Q: What does ML-r2SCAN give for a Ni₃Pt/a-Al₂O₃ stack, with 4.5 O/nm² at the interface (remark: a learned potential made the glass)?
A: The ideal work of separation with unrelaxed surfaces is 2.0 J m⁻².

Task: estimate the ML-r2SCAN result for a Cu₃Al/a-ZrO₂ stack (remark: a learned potential made the glass).
Answer: ideal work of separation with unrelaxed surfaces 1.5 J m⁻²

Task: estimate the ML-r2SCAN result for a Sb₃Sc/a-HfO₂ stack, with 7 O/nm² at the interface (remark: a learned potential made the glass).
Answer: ideal work of separation with unrelaxed surfaces 3.6 J m⁻²

Q: What does ML-r2SCAN give for largely disordered MoSr on amorphous Al2O3 with 7 O/nm² between them (remark: a learned potential made the glass)?
A: The ideal work of separation with unrelaxed surfaces is 2.4 J m⁻².

Task: estimate the ML-r2SCAN result for Mo3W on amorphous HfO2 (remark: a learned potential made the glass).
Answer: ideal work of separation with unrelaxed surfaces 2.8 J m⁻²

Q: What does ML-r2SCAN give for a WOs/a-Al₂O₃ stack (remark: a learned potential made the glass)?
A: The ideal work of separation with unrelaxed surfaces is 2.3 J m⁻².

Q: What does ML-r2SCAN give for a crystalline HfTaN₂/a-HfSiO₄ stack (remark: a learned potential made the glass)?
A: The ideal work of separation with unrelaxed surfaces is 0.8 J m⁻².

Q: What does ML-r2SCAN give for a Cd₃Hf/a-HfO₂ stack (remark: a learned potential made the glass)?
A: The ideal work of separation with unrelaxed surfaces is 1.5 J m⁻².

Q: What does ML-r2SCAN give for a crystalline Ta₃TiN₄/a-HfO₂ stack (remark: a learned potential made the glass)?
A: The ideal work of separation with unrelaxed surfaces is 1.3 J m⁻².

Q: What does ML-r2SCAN give for a crystalline Sc/a-Al₂O₃ stack, with 4.5 O/nm² at the interface (remark: a learned potential made the glass)?
A: The ideal work of separation with unrelaxed surfaces is 3.6 J m⁻².

Q: What does ML-r2SCAN give for AuCr on amorphous ZrO2 (remark: a learned potential made the glass)?
A: The ideal work of separation with unrelaxed surfaces is 1.6 J m⁻².

Task: estimate the ML-r2SCAN result for a crystalline Hf₃Pb/a-Al₂O₃ stack (remark: a learned potential made the glass).
Answer: ideal work of separation with unrelaxed surfaces 3.0 J m⁻²

Task: estimate the ML-r2SCAN result for an Ag₃Ir/a-Al₂O₃ stack, with 7 O/nm² at the interface (remark: a learned potential made the glass).
Answer: ideal work of separation with unrelaxed surfaces 2.3 J m⁻²

Q: What does ML-r2SCAN give for NiSi3 on amorphous ZrO2 (remark: a learned potential made the glass)?
A: The ideal work of separation with unrelaxed surfaces is 1.9 J m⁻².

Q: What does ML-r2SCAN give for a BaOs/a-ZrO₂ stack (remark: a learned potential made the glass)?
A: The ideal work of separation with unrelaxed surfaces is 2.3 J m⁻².

Q: What does ML-r2SCAN give for a Ta₃Sc/a-HfSiO₄ stack (remark: a learned potential made the glass)?
A: The ideal work of separation with unrelaxed surfaces is 2.8 J m⁻².